Machine-learning estimates, not calculations

| crystal | space group | system | method | result |
|---|---|---|---|---|
| Si | Fd-3m | Co on the Si site paired with a Si vacancy with charge 0, diamond-cubic | ML-estimated r2SCAN | migration energy 1.12 eV |
| zinc-blende GaP | - | +2 state of interstitially diffusing Be | ML-estimated r2SCAN | migration barrier 0.79 eV |